crystal  space group  system  method  remark  result
amorphous La55Ti31Nb10Si4 oxide  -  -  ML-DFT-r2SCAN  a learned potential made the glass  DC dielectric constant 23.4
Zr3Gd4C6  R-3m  neutral Gd vacancy, Gd-rich  ML-DFT-r2SCAN  -  energy of formation 4.32 eV
KAlH$_4$ (potassium aluminium hydride)  I4$_1$/a  (001) facet, from the bulk band edges  ML-DFT-HSE06  -  IP 6.90 eV
L12 CuAu$_3$(110) on top of rhombohedral BaTiF$_6$(11-20)  -  -  ML-r²SCAN+rVV10 with HSE06 band edges  this method failed a lab check  electron Schottky barrier 0.68 eV
tetragonal NbP(101) on top of cubic GaP(100)  -  -  ML-r²SCAN+rVV10 with HSE06 band edges  this method failed a lab check  electron Schottky barrier 1.43 eV
BeMoN$_2$  P-6m2  -  ML-DFT-r2SCAN  -  E$_f$ -0.84 eV/atom
CdGe2O5  C2/c  (100) surface  ML-DFT-r2SCAN  -  surface energy per unit area 0.74 J/m²
La2CaBi3  P-3m1  -  ML-r²SCAN+rVV10  -  estimated bandgap 0.00 eV
YRhAg2  I4/mmm  -  ML-DFT-r2SCAN  -  bulk modulus B 112 GPa
BaNiP$_2$O$_7$ (barium nickel diphosphate)  P2$_1$/c  -  ML-r²SCAN+U  without LO-TO splitting  highest-frequency Γ mode without LO–TO splitting 1220 cm-1
interface of Mg$_{0.375}$Cd$_{0.0625}$Zn$_{0.5625}$O with AlGaN (87.5% Al), coherently strained to (0001)-oriented Mg$_{0.0625}$Zn$_{0.9375}$O  -  -  ML-HSE06 + SOC  this method failed a lab check  valence band step from Al$_{0.875}$Ga$_{0.125}$N to Mg$_{0.375}$Cd$_{0.0625}$Zn$_{0.5625}$O 0.12 eV
Ac2Se3  C2/m  -  ML-r²SCAN and HSE06  -  high-frequency dielectric constant ε$_∞$ 5.93
Ag2GaBSe4  I-4  Si on B's site  ML-DFT-HSE06  further charges may be stable  donor level (+/0) above E$_v$ 1.87 eV
Sb(0001)/sinoite-structured Si$_2$N$_2$O(110) interface  -  -  ML-r²SCAN+rVV10  this method failed a lab check  work of separation (WoS) 0.53 J/m²
amorphous Bi79La18Lu3 oxide  -  -  ML-DFT-r2SCAN  a learned potential made the glass  DC dielectric constant 23.2
amorphous lanthanum aluminum hafnium silicon oxide (Al/(La+Al+Hf+Si) = 0.26, Hf/(La+Al+Hf+Si) = 0.22, Si/(La+Al+Hf+Si) = 0.19)  -  -  ML-r²SCAN+rVV10  a learned potential made the glass  mass density 5.61 g cm⁻³